Approximate values from a learned model for real and hypothetical materials (not calculations):

Compound & Symmetry & Theory & Remark & Result \\
\hline
Cmcm FeAl6(001) on P3121 GeO2(10-11) & - & ML-r2SCAN+rVV10 & this method failed a lab check & separation work 2.5 J/m² \\
NbPd$_{4}$Cu & Cmmm & ML-r2SCAN & - & formation energy from the elements -0.3 eV per atom \\
CePdIn$_{4}$ & Cmcm & ML-r2SCAN & - & plasma energy ħω_p 3.5 eV \\
Zr dissolved in Au at 900 K & - & ML-r2SCAN & - & segregation free energy at grain boundaries (ΔF$_{seg}$) -0.2 eV \\